Estimated by a model fitted to DFT

[surrogate r2SCAN meta-GGA] rock-salt TiC [Fm-3m, #225], migration of the Sn_C–Vac_C pair: migration barrier = 5.6 eV
[ML-predicted HSE06 hybrid DFT] AlN, Zr_Al-Na_i: complex binding energy for (Zr_Al–Na_i)^{••} from Zr_Al^{•} + Na_i^{•} (energy released on pairing) = -0.4 eV
[estimated HSE06 hybrid DFT] bixbyite In2O3 [Ia-3, #206], Ti_In-Ni_i (remark: shallow levels aren't counted): (3+/2+) triple donor level above the valence band = 1.77 eV
[ML-estimated HSE06 hybrid DFT] c-BN, Cd_B-Si_B: complex binding energy for neutral defects (energy released on pairing) = 5.28 eV